Machine-learning estimates, not calculations

Crystal	Method	Remark	Result
film of bcc W(111) on Sb<sub>2</sub>Se<sub>3</sub>(100)	estimated r2SCAN+rVV10	this method failed a lab check: work of separation	work of interfacial separation 2.57 J m⁻²
film of Bi<sub>2</sub>SiO<sub>5</sub>(100) on tetragonal ZrO<sub>2</sub>(100)	estimated r2SCAN+rVV10	-	work of interfacial separation 1.61 J m⁻²
film of Mo<sub>2</sub>N(100) on Gd<sub>2</sub>BiO<sub>2</sub>(103)	estimated r2SCAN+rVV10	-	work of interfacial separation 2.1 J m⁻²
film of ZrPtGe(001) on Al(110)	estimated r2SCAN+rVV10	-	work of interfacial separation 3.31 J m⁻²
film of Ti<sub>2</sub>GaC(0001) on SiC<sub>2</sub>N<sub>4</sub>(111)	estimated r2SCAN+rVV10	this method failed a lab check: work of separation	work of interfacial separation 2.56 J m⁻²
film of TmTl(110) on hexagonal CdSe(10-10)	estimated r2SCAN+rVV10	this method failed a lab check: work of separation	work of interfacial separation 1.22 J m⁻²
I-42d CuGaSe2(101) on Cmc21 BaMgF4(010)	estimated r2SCAN+rVV10	-	work of interfacial separation 0.26 J m⁻²
film of Nb<sub>2</sub>O<sub>5</sub>(100) on BaCu<sub>2</sub>O<sub>2</sub>(100)	estimated r2SCAN+rVV10	-	work of interfacial separation 1.58 J m⁻²
F-43m InSb(111)A on R-3m RbDyO2(0001)	estimated r2SCAN+rVV10	-	work of interfacial separation 0.32 J m⁻²
film of β-W(100) on IrGe(001)	estimated r2SCAN+rVV10	-	work of interfacial separation 4.36 J m⁻²
P213 ZrOS(110) on F-43m BeTe(110)	estimated r2SCAN+rVV10	-	work of interfacial separation 1.13 J m⁻²
W(110) on LaPO4(001) (monazite structure)	estimated r2SCAN+rVV10	this method failed a lab check: a work of adhesion's change between two substrates	work of separation (WoS) 1.12 J m⁻²
film of SrHg(110) on Ir(111)	estimated r2SCAN+rVV10	-	work of interfacial separation 2.93 J m⁻²
film of Nb<sub>5</sub>Si<sub>3</sub>(101) on CdP<sub>2</sub>(100)	estimated r2SCAN+rVV10	this method failed a lab check: work of separation	work of interfacial separation 2.19 J m⁻²
film of SrSn(010) on Ag<sub>3</sub>AsS<sub>4</sub>(110)	estimated r2SCAN+rVV10	this method failed a lab check: work of separation	work of interfacial separation 1.23 J m⁻²
film of Th(110) on PdSi(101)	estimated r2SCAN+rVV10	-	work of interfacial separation 2.87 J m⁻²